We used a machine-learned model to estimate what the named method would give for every value below; these are not calculations or measurements. Some random noise has been added.

Estimated binding energy (separated minus paired, all defects neutral) for substitutional Au on the Si site and the O_Si substitutional defect side by side in SiGe (ML-estimated HSE06): 1.2 eV.
Property: segregation energy (negative when the best interface site is more stable than a site inside the semiconductor); system: a single Sc interstitial at the interface of SiGe(001) with an overlayer of Mg (hcp) (remark: an idealized interface); ML-estimated r2SCAN value: -2.4 eV.
The ML-estimated HSE06 data give the pair binding energy (neutral charge states, negative if unbound) for a single Au atom replacing Al in the first coordination shell of interstitial Sc in Al2O3 (R-3c) as 8.1 eV.
For an extra vanadium atom between lattice sites and one Cu atom in an interstitial position side by side in germanium, we find the ML-estimated HSE06 neutral-pair binding energy to be 1.13 eV.
Estimated total binding energy (fully separated minus clustered, neutral charge states throughout) for the SeBiV complex in silicon (ML-estimated HSE06): 4.75 eV.
The ML-estimated HSE06 data give the binding energy (separated minus paired, all defects neutral) for SiGe, ordered as zinc blende (the real alloy is random) containing a single Cd atom replacing Ge and the B interstitial as nearest neighbours as 2.19 eV.
ML-estimated HSE06 puts the binding energy (cost of moving the two defects far apart, all species neutral) for one vanadium atom in place of a host Si atom and one Sn atom in place of a host Si atom on neighbouring sites in SiGe, ordered as zinc blende (the real alloy is random) at about 0.3 eV.
Here the neutral-pair binding energy for O substituting for Si and an extra N atom between lattice sites side by side in SiGe, ordered as zinc blende (the real alloy is random) is given by ML-estimated HSE06 as about 1.40 eV.
Result for In0.5Ga0.5As, with In and Ga in alternate (001) planes (the real alloy is mostly random) with the Co_i defect sitting right next to interstitial Mo, ML-estimated HSE06 level, binding energy (drop in energy from two distant neutral defects to one neutral pair): 1.6 eV.
The ML-estimated r2SCAN result for the segregation energy (dopant energy at the best interface site minus that inside the semiconductor) of a single Na interstitial at the interface between Gd (hcp) and SiGe(110) (remark: an idealized interface) is -4.1 eV.
Property: relaxed adhesion energy (work per area to split the interface, minimized over which surface keeps the impurity); system: Cu(111) on LiTaO3(10-10) (lithium niobate structure) with 6.4 B atoms per square nanometre trapped beneath the film (remark: this method failed a lab check: a work of adhesion's change between two substrates); ML-estimated r2SCAN+rVV10 value: 1.5 J/m2.
Using ML-estimated r2SCAN+rVV10, we find that the interfacial work of separation for a layer of Hf(0001) on a substrate of Hf-ended HfB2(0001) (aluminium diboride structure) with 10.1 atoms/nm² of B sandwiched between them (remark: this method has passed no lab check, and failed one on pairs that react) is about 5.5 J/m2.
What does ML-estimated r2SCAN give for the interfacial dopant segregation energy of the Sc interstitial at the Ge(111) face beneath a layer of La (fcc) (remark: an idealized interface)? -3.3 eV.
Turning to Zn on a host lattice site at an interface site in the Ni3Ge/SiGe(001) stack (remark: an idealized interface), the ML-estimated r2SCAN segregation energy (negative when the best interface site is more stable than a site inside the semiconductor) amounts to -0.8 eV.
